{"compound": "lutetium gallium sulfide (Lu₅GaS₉)", "space_group": "P-1", "system": "H at an interstitial site, Δμ at the growth limit of lowest defect ΔH_f", "method": "ML-r2SCAN with HSE06 band edges", "remark": "further charges may be stable", "defect formation energy at mid-gap [eV]": 1.19}
{"compound": "AgBO₂", "space_group": "I-42d", "system": "F incorporated on the O sublattice, Δμ at the growth limit of lowest defect ΔH_f", "method": "ML-r2SCAN with HSE06 band edges", "remark": "further charges may be stable", "defect formation energy at mid-gap [eV]": 1.23}
{"compound": "magnesium beryllium sulfide (MgBe₂S₃)", "space_group": "Cc", "system": "As incorporated on the S sublattice", "method": "an ML model of the study of a defect (r2SCAN, against HSE06's band edges)", "remark": "further charges may be stable", "defect formation energy for a midgap Fermi level, minimized over the allowed atomic chemical potentials [eV]": 1.24}
{"compound": "Ag₂HgSSe₃Si", "space_group": "Cm", "system": "Cd incorporated on the Si sublattice, Δμ at the growth limit of lowest defect ΔH_f", "method": "ML-r2SCAN with HSE06 band edges", "remark": "further charges may be stable", "defect formation energy at mid-gap [eV]": 1.41}